According to ML-HSE06 + spin-orbit coupling, the Hg0.6875Cd0.0625Mg0.25S0.6875Te0.3125/Zn0.5Cd0.5S0.125Se0.125Te0.75 heterojunction on a (110) GaSb substrate (remark: this method failed a lab check) has a hole barrier from the first layer into the second of -0.26 eV.

At the ML-HSE06 + spin-orbit coupling level, the InGaP (50% In)/MgSTe (12.5% Te) heterojunction on a (001) GaAs substrate (remark: this method failed a lab check) shows a hole barrier from the first layer into the second of 1.03 eV.

According to ML-HSE06 + spin-orbit coupling, the Al0.375Ga0.625As0.8125P0.1875/SiGe (87.5% Ge) heterojunction on a (001) GaAs substrate (remark: this method failed a lab check) has a hole barrier from the first layer into the second of -0.78 eV.

According to ML-HSE06 + spin-orbit coupling, the AlGaSb (6.25% Al)/Al0.375Ga0.625As0.1875Sb0.8125 heterojunction on a (001) InP substrate (remark: this method failed a lab check) has a hole barrier from the first layer into the second of 0.29 eV.

According to ML-HSE06 + spin-orbit coupling, the Ge/Ga0.0625Al0.9375As0.0625P0.9375 heterojunction on a (001) ZnSe substrate (remark: this method failed a lab check) has a hole barrier from the first layer into the second of 1.49 eV.

At the ML-HSE06 + spin-orbit coupling level, the Ge/Ga0.21875Cd0.6875W0.09375 heterojunction on a (001) Si0.75Ge0.25 substrate (remark: this method failed a lab check) shows a hole barrier from the first layer into the second of 0.60 eV.

At the ML-HSE06 + spin-orbit coupling level, the ZnCdSe (31.25% Zn)/InAlAs (43.75% In) heterojunction on a (001) InP substrate (remark: this method failed a lab check) shows a hole barrier from the first layer into the second of -0.55 eV.

According to ML-HSE06 + spin-orbit coupling, the In0.875Ga0.125As0.3125P0.6875/GaAsP (12.5% P) heterojunction on a (001) GaAs substrate (remark: this method failed a lab check) has a hole barrier from the first layer into the second of -0.05 eV.

At the ML-HSE06 + spin-orbit coupling level, the AlGaN (18.75% Al)/InGaN (25% In) heterojunction on a (0001) Al0.5625Ga0.4375N substrate (remark: this method failed a lab check) shows a hole barrier from the first layer into the second of -0.47 eV.

At the ML-HSE06 + spin-orbit coupling level, the ZnCdS (50% Zn)/ZnSe heterojunction on a (001) Si substrate (remark: this method failed a lab check) shows a hole barrier from the first layer into the second of -0.67 eV.

According to ML-HSE06 + spin-orbit coupling, the In0.4375Ga0.5625As0.625P0.375/In0.125Ga0.875As0.8125P0.1875 heterojunction on a (001) GaAs substrate (remark: this method failed a lab check) has a hole barrier from the first layer into the second of 0.00 eV.

According to ML-HSE06 + spin-orbit coupling, the GaAsSb (50% Sb)/ZnMgSe (56.25% Zn) heterojunction on a (001) GaAs0.5Sb0.5 substrate (remark: this method failed a lab check) has a hole barrier from the first layer into the second of 1.66 eV.